Estimated by a model fitted to DFT

Task: estimate the ML-predicted HSE06 result for a complex of substitutional boron on the carbon sublattice and tellurium replacing a carbon atom in diamond (C) (remark: shallow levels aren't counted).
Answer: ε(0/-1) referenced to the valence band edge 4.54 eV